# ML estimates for possibly hypothetical materials (not first-principles results)

At the ML-r²SCAN level, calcium pyroarsenate (space group Imma) shows a compressional wave velocity of 8.3 km/s.

At the ML-r²SCAN level, La₂HfPd₄Ge₃ (space group P4̄m2) shows a compressional wave velocity of 4.2 km/s.